Machine-learning estimates, not calculations

β-Ga2O3, 1NN complex of one Si atom in place of a host O atom with Ca on the Ga sublattice by ML-predicted HSE06 → stabilization energy of the pair in Ca_Ga(-1) + Si_O(+1) → Ca_Ga–Si_O(0) 0.82 eV
α-Al2O3, Sn_Al substitution beside substitutional Sn on the Al sublattice by surrogate HSE06 (remark: shallow levels aren't counted) → transition level below conduction band (0/-2) 1.87 eV
α-quartz SiO2, Si_O-Zr_Si complex by surrogate HSE06 → stabilization energy of the pair in Si_O(+2) + Zr_Si(0) → Si_O–Zr_Si(+2) 1.94 eV
monoclinic ZrO2, Hf_Zr-Li_i complex by ML-HSE06 → binding energy of the pair in charge state -1 0.07 eV
zinc-blende SiGe (F-43m), B on Si's site next to N on Si's site, an ordered alloy by ML-predicted HSE06 → binding energy (positive if they attract) (Fermi level at the valence band's top) 0.3 eV
monoclinic HfO2, nearest-neighbour pair of Ag on the Hf sublattice and Sn substituting for Hf by estimated HSE06 (remark: shallow levels aren't counted) → thermodynamic charge transition level (-2/-3) from the valence band 2.05 eV
HfZrO4 (Pc), interstitial P diffusion, ordered ferroelectric, charge +1 by ML-predicted r2SCAN → migration energy 1.35 eV
zinc-blende InP, first-neighbour pair formed by a single Ca atom replacing In and one Cd atom in place of a host In atom by estimated HSE06 → Fermi-level-dependent binding energy at the valence band's top 0.1 eV
zinc-blende GaAs, Ag on Ga's site next to a vacancy of Ga by estimated HSE06 → binding energy (positive if they attract) (Ag_Ga(-1) + v_Ga(-1) → Ag_Ga–v_Ga(-2)) 0.46 eV
tetragonal SrTiO3, Se at a site normally held by O and Al substituting for Ti on neighbouring sites by ML-predicted HSE06 → binding energy evaluated at the host's own trapped hole's level 1.14 eV
3C-SiC, nearest-neighbour configuration of the N-on-C substitution and F occupying one Si site by ML-HSE06 (remark: shallow levels aren't counted) → energy of the +2/+1 transition above the valence band top 1 eV
AlAs (F-43m), interstitial Ca diffusion, zinc-blende, charge +2 by ML-predicted r2SCAN → energy barrier for diffusion (excluding formation) 1.56 eV
wurtzite AlN (P63mc), complex of the Ge-on-Al substitution and In substituting for Al at nearest-neighbour separation by ML-estimated HSE06 → binding energy for all-neutral constituents 0.12 eV
β-Si3N4, Li_Si-P_Si complex by estimated HSE06 → binding energy, neutral complex from neutral partners 5.1 eV
rhombohedral LaAlO3, antimony substituting for aluminum next to substitutional silicon on the oxygen sublattice by estimated HSE06 → fixed-charge binding energy for Sb_Al(+2) + Si_O(-1) → Sb_Al–Si_O(+1) 1.38 eV
C-type Sc2O3, complex of Cl on the O site and a H atom at an interstitial site by ML-estimated HSE06 (remark: shallow levels aren't counted) → transition level for -1/-2 relative to the VBM 5.61 eV
Ta (Im-3m), Ca_Ta with a neighbouring V_Ta, bcc by estimated r2SCAN → activation energy for migration 1.12 eV
silicon, complex of a Pd atom occupying a Si site and a Se_Si substitution by estimated HSE06 (remark: shallow levels aren't counted) → ε(+2/+1) − E_V 0.26 eV
wurtzite ZnO, Ge_Zn substitution paired with a F interstitial by estimated HSE06 → energy gain upon Ge_Zn(+2) + F_i(-1) → Ge_Zn–F_i(+1) 1.1 eV
rutile TiO2 (P42/mnm), complex of substitutional Zr on the Ti sublattice and interstitial N by ML-estimated HSE06 → stabilization energy of the pair in Zr_Ti(0) + N_i(+3) → Zr_Ti–N_i(+3) 0.06 eV
rutile GeO2 (P42/mnm), nearest-neighbor pair of phosphorus on the oxygen site and arsenic substituting for oxygen by ML-predicted HSE06 (remark: shallow levels aren't counted) → 0/-1 level, VBM-referenced 2.99 eV
diamond, 0 state of interstitial Nb atoms by ML-r2SCAN → hopping barrier for long-range diffusion 3.08 eV
α-Ge, substitutional vanadium impurity next to a substitutional Sn impurity by surrogate HSE06 (remark: shallow levels aren't counted) → transition level above valence band (+1/-1) 0.46 eV
Cu2O, +1 state of Ag_int, cuprite by ML-predicted r2SCAN → energy barrier for diffusion (excluding formation) 0.27 eV
hafnon (HfSiO4), substitutional rhenium on the hafnium sublattice beside gallium replacing a hafnium atom by ML-predicted HSE06 → binding energy (attraction positive) for Ga_Hf(-1) + Re_Hf(-1) → Ga_Hf–Re_Hf(-2) -0.18 eV
InGaZnO4 (P2/m), As_O-H_i complex, an ordered alloy by surrogate HSE06 (remark: shallow levels aren't counted) → thermodynamic charge transition level (+6/+4) from the valence band 0.5 eV
wurtzite GaN (P63mc), complex of the Ca-on-Ga substitution and one Te atom in place of a host N atom at nearest-neighbour separation by ML-predicted HSE06 → charge-conserving binding energy for Ca_Ga(+1) + Te_N(+2) + h⁺ → Ca_Ga–Te_N(+4) 1.74 eV
hexagonal La2O3, Sr_La-Ni_i pair by ML-HSE06 → binding energy (attraction positive) for Sr_La(-1) + Ni_i(+1) → Sr_La–Ni_i(0) 0.38 eV
BeO, interstitial Mo atom carrying total charge +2, wurtzite by ML-estimated HSE06 → migration barrier 1.74 eV
h-BN (P63/mmc), N_B-V_B complex by surrogate HSE06 → binding energy of the -1 complex 1.8 eV